Properties predicted by machine learning for possibly hypothetical materials.

1. As1 Ni2 O8 Os1 (No. 65): ML-r²SCAN+U plasma frequency 0.94 eV
2. NaLiAl2Se4 (I-4): ML-r²SCAN+rVV10 B_0 38.6 GPa